Output of a DFT surrogate for real and hypothetical materials (not calculations).

ML-r2SCAN with HSE06 band edges run on F-terminated diamond(110)–TiAl3 interface (remark: this method failed a lab check) finished: n-SBH = 0.88 eV
ML-r2SCAN with HSE06 band edges run on In2AsP(001)–Ni2B interface (remark: this method failed a lab check) finished: n-SBH = 0.05 eV
ML-r2SCAN with HSE06 band edges run on AlSb(001)–ErAu interface (remark: this method failed a lab check; 4f levels left out) finished: n-SBH = 0.66 eV
ML-r2SCAN with HSE06 band edges run on F-terminated diamond(100)–YS interface (remark: this method failed a lab check) finished: n-SBH = 0.55 eV
ML-r2SCAN with HSE06 band edges run on Ni3B on H-terminated diamond(110) (remark: this method failed a lab check) finished: n-SBH = 4.85 eV
ML-r2SCAN with HSE06 band edges run on β-Ga2O3(001)–PtSn4 interface (remark: this method failed a lab check) finished: n-SBH = 0.94 eV
ML-r2SCAN with HSE06 band edges run on ZnO(000-1)–ZrOs interface (remark: this method failed a lab check) finished: n-SBH = 0.24 eV
ML-r2SCAN with HSE06 band edges run on AlGaN2(000-1)–WIr interface (remark: this method failed a lab check) finished: n-SBH = 2.08 eV
ML-r2SCAN with HSE06 band edges run on O-terminated diamond(110)–AuSb2 interface (remark: this method failed a lab check) finished: n-SBH = 3.36 eV
ML-r2SCAN with HSE06 band edges run on F-terminated diamond(100)–CuGa2 interface (remark: this method failed a lab check) finished: n-SBH = 1.42 eV
ML-r2SCAN with HSE06 band edges run on CaSi2 on SiGe(001) (remark: this method failed a lab check) finished: n-SBH = 0.59 eV
ML-r2SCAN with HSE06 band edges run on 4H-SiC(000-1)–HfIr3 interface (remark: this method failed a lab check) finished: n-SBH = 1.24 eV
ML-r2SCAN with HSE06 band edges run on Si(100)–NbPt2 interface, with interfacial Te (remark: this method failed a lab check) finished: n-SBH = 0.47 eV
ML-r2SCAN with HSE06 band edges run on In2AsP(001)–ScAg4 interface (remark: this method failed a lab check) finished: n-SBH = -0.28 eV
ML-r2SCAN with HSE06 band edges run on Ge(100)–La3Sn7 interface (remark: this method failed a lab check) finished: n-SBH = 0.35 eV
ML-r2SCAN with HSE06 band edges run on TiNi2Ga on InGaAs2(110) (remark: this method failed a lab check) finished: n-SBH = -0.25 eV
ML-r2SCAN with HSE06 band edges run on AlGaN2(0001)–Sr5Si3 interface (remark: this method failed a lab check) finished: n-SBH = 0.85 eV
ML-r2SCAN with HSE06 band edges run on AlGaN2(000-1)–ZrBi interface (remark: this method failed a lab check) finished: n-SBH = 1.22 eV
ML-r2SCAN with HSE06 band edges run on 6H-SiC(000-1)–Y5Si3 interface (remark: this method failed a lab check) finished: n-SBH = 1.73 eV
ML-r2SCAN with HSE06 band edges run on 3C-SiC(100)–PtGe interface (remark: this method failed a lab check) finished: n-SBH = 0.68 eV
ML-r2SCAN with HSE06 band edges run on AlN(10-10)–Er3Si5 interface (remark: this method failed a lab check; 4f levels left out) finished: n-SBH = 2.33 eV
ML-r2SCAN with HSE06 band edges run on Ge(100)–Ta2B interface (remark: this method failed a lab check) finished: n-SBH = 0.51 eV
ML-r2SCAN with HSE06 band edges run on diamond(110)–NbNi3 interface (remark: this method failed a lab check) finished: n-SBH = 4.38 eV
ML-r2SCAN with HSE06 band edges run on Si(100)–CrSi interface, with interfacial Pt (remark: this method failed a lab check) finished: n-SBH = 0.72 eV
ML-r2SCAN with HSE06 band edges run on MnSi on AlGaN2(0001) (remark: this method failed a lab check) finished: n-SBH = 1.64 eV
ML-r2SCAN with HSE06 band edges run on AlGaAs2(110)–CaGe interface (remark: this method failed a lab check) finished: n-SBH = 0.71 eV
ML-r2SCAN with HSE06 band edges run on Ga2AsP(001)–Zr3Cu4Si2 interface (remark: this method failed a lab check) finished: n-SBH = 0.93 eV
ML-r2SCAN with HSE06 band edges run on CdS(0001)–YSe interface (remark: this method failed a lab check) finished: n-SBH = -0.18 eV
ML-r2SCAN with HSE06 band edges run on Ta3Sn on SiGe(001) (remark: this method failed a lab check) finished: n-SBH = 0.61 eV
ML-r2SCAN with HSE06 band edges run on SiGe(100)–Ca2N interface (remark: this method failed a lab check) finished: n-SBH = 0.58 eV
ML-r2SCAN with HSE06 band edges run on 6H-SiC(000-1)–YB12 interface (remark: this method failed a lab check) finished: n-SBH = 1.77 eV
ML-r2SCAN with HSE06 band edges run on AlN(0001)–ScAu interface (remark: this method failed a lab check) finished: n-SBH = 2.87 eV